ML-r²SCAN gives TaNiPtCu (space group I-4m2) a plasma frequency of 2.41 eV.
ML-r²SCAN predicts that SrPdIn5 (space group Pmmn) has a plasma frequency of 4.63 eV.
ML-r²SCAN gives Cr4Co8Ir5Rh15 (space group R32) a plasma frequency of 3.59 eV.
ML-r²SCAN gives Ca2Ni4AlGe3 (space group P-4m2) a plasma frequency of 4.66 eV.
ML-r2SCAN+rVV10 gives AuIn6Bi2 (space group Fmmm) a plasma frequency of 5.85 eV.
ML-r²SCAN gives TiZn2Ir2PtRh2 (space group Amm2) a plasma frequency of 4.63 eV.
ML-r²SCAN gives AlTiNS2 (space group P4/nmm) a plasma frequency of 1.74 eV.
ML-r²SCAN gives Y4Al2InFe8 (space group F-43m) a plasma frequency of 2.06 eV.
ML-r²SCAN predicts that Sr3ZnIn2GaPt (space group Fmm2) has a plasma frequency of 3.23 eV.
ML-r²SCAN gives Nb2VNi5 (space group Amm2) a plasma frequency of 2.67 eV.
ML-r2SCAN+rVV10 predicts that Sr4ZrPtIn2 (space group P-6m2) has a plasma frequency of 2.22 eV.
ML-r²SCAN predicts that Sr2AgAu4Ge3 (space group P-4m2) has a plasma frequency of 4.47 eV.
ML-r2SCAN+rVV10 gives Ir3AsTe2 (space group Immm) a plasma frequency of 4.52 eV.
ML-r²SCAN gives Ag8In (space group I4/mmm) a plasma frequency of 7.73 eV.
ML-r²SCAN gives Zr3Sc2Ga3Au22 (space group P21/m) a plasma frequency of 3.37 eV.
ML-r²SCAN predicts that Ti6MnAs (space group Imma) has a plasma frequency of 1.97 eV.
ML-r²SCAN predicts that ZrGa4Si2Sn (space group P4/mmm) has a plasma frequency of 6.49 eV.
ML-r²SCAN predicts that Se4Pt5Ga (space group P4/mmm) has a plasma frequency of 4.07 eV.
ML-r2SCAN+rVV10 predicts that Y3TeO2 (space group P-3m1) has a plasma frequency of 2.89 eV.
ML-r²SCAN predicts that SrPd2Al3 (space group Cmcm) has a plasma frequency of 3.64 eV.
ML-r²SCAN gives Ta3Ti13Al3Ge4N28 (space group P321) a plasma frequency of 2.32 eV.
ML-r2SCAN+rVV10 predicts that Sb2AsSe (space group P2/c) has a plasma frequency of 6.62 eV.
ML-r²SCAN predicts that EuCuPdPbAu (space group Cmcm) has a plasma energy in r2SCAN of 3.67 eV.
ML-r²SCAN predicts that LaMnNi4 (space group Cmmm) has a plasma frequency of 3.75 eV.